Estimated by a model fitted to DFT

Crystal	Functional	Remark	Result
Pnma IrGe(011) on I4/mmm Y2BiO2(101)	ML-r2SCAN+rVV10	-	separation work 1.5 J m-2
I4/mmm Pt2Si(112) on I4/mcm W2B(211)	ML-r2SCAN+rVV10	-	separation work 3.9 J m-2
ZrSi2(001)/V2C(111) interface	ML-r2SCAN+rVV10	-	separation work 3.58 J m-2
cubic La(111)/CdP2(100) interface	ML-r2SCAN+rVV10	this method failed a lab check: work of separation	separation work 1.75 J m-2
ZrC(100)/TiW(111) [bcc (111)] interface	ML-r2SCAN+rVV10	-	separation work 3.23 J m-2
Pd(111)/SnO(001)	ML-r2SCAN+rVV10	this method failed a lab check: a work of adhesion's change between two substrates	ideal work of separation (W_sep) 2.29 J m-2
Fm-3m InTe(111) on Cmcm ZrSi2(001)	ML-r2SCAN+rVV10	-	separation work 1.13 J m-2
P4/nmm PaAs2(001) on Ia-3 Mg3P2(100)	ML-r2SCAN+rVV10	this method failed a lab check: work of separation	separation work 0.98 J m-2
P63/mmc Lu(10-10) on P63mc AlN(10-10)	ML-r2SCAN+rVV10	this method failed a lab check: work of separation	separation work 2.61 J m-2
Zr3AlN(021)/Rb2PtC2(10-10) interface	ML-r2SCAN+rVV10	this method failed a lab check: work of separation	separation work 0.94 J m-2
Ag(100)/TaMoN(001) interface	ML-r2SCAN+rVV10	-	separation work 1.57 J m-2
Nb3Se4(10-10)/GeS(001) interface	ML-r2SCAN+rVV10	this method failed a lab check: work of separation	separation work 1 J m-2
PdHg(101)/body-centered cubic W(100) interface	ML-r2SCAN+rVV10	-	separation work 3.53 J m-2
RbLaO2(10-14)/Sr2ZnN2(001) interface	ML-r2SCAN+rVV10	-	separation work 1.42 J m-2
TaRu(101)/LaPd3(100) interface	ML-r2SCAN+rVV10	-	separation work 4.09 J m-2
In(001)/TiGe2(111) interface	ML-r2SCAN+rVV10	-	separation work 1.19 J m-2
CaZrO3(100)/Cs2PtC2(10-10) interface	ML-r2SCAN+rVV10	-	separation work 0.36 J m-2
V8N(100)/TiAl(001) interface	ML-r2SCAN+rVV10	-	separation work 4.93 J m-2
I4/mcm Nb5Ge3(211) on Fm-3m Ni(100)	ML-r2SCAN+rVV10	-	separation work 4.19 J m-2
Fm-3m Au(111) on Fm-3m BaSe(100)	ML-r2SCAN+rVV10	this method failed a lab check: work of separation	separation work 0.82 J m-2
Ce(111) on NiSi2(110) (fluorite structure)	ML-r2SCAN+rVV10	this method has passed no lab check, and failed one on pairs that react	ideal work of separation (W_sep) 3.02 J m-2
Ag(111)/Cu2SiS3(010) interface	ML-r2SCAN+rVV10	this method failed a lab check: work of separation	separation work 1 J m-2
Na(100)/Nb6C5(021) interface	ML-r2SCAN+rVV10	-	separation work 1.37 J m-2
MgPd(111)/Ti3SiC2(0001) interface	ML-r2SCAN+rVV10	-	separation work 3.48 J m-2